# ML estimates

| Compound | Space group | Method | Predicted band gap [eV] |
|---|---|---|---|
| Cr2ScF8 | P-1, #2 | ML-HSE06 | 1.86 |
| Al2CdIn2Sb4S | Pmm2, #25 | ML-HSE06 | 0.69 |
| Ag5S2F2 | C2/m, #12 | ML-HSE06 | 0.00 |
| Li3Nb3Pd4B20 | Imm2 | ML-HSE06 | 0.00 |
| CsKSnSeTe2 | C2/m, #12 | ML-HSE06 | 1.96 |
| PtSnSe | P213, #198 | ML-DD-r²SCANH with spin-orbit coupling | 0.65 |
| SrZnCdHg2Se5 | I-42m, #121 | ML-G0W0 with spin-orbit coupling | 1.09 |
| InRe7V8Se8Cl32 | P1, #1 | ML-HSE06+D3 | 1.58 |